Estimates for ideal, clean interfaces

## film of tetragonal ZrS(001) on cubic MgTe2(100)
ML-r²SCAN+rVV10 results
remark: this method failed a lab check: work of separation
work of separation: 0.5 J/m²

## film of orthorhombic CaSO4(001) on hexagonal CdS(10-10)
ML-r²SCAN+rVV10 results
work of separation: 0.3 J/m²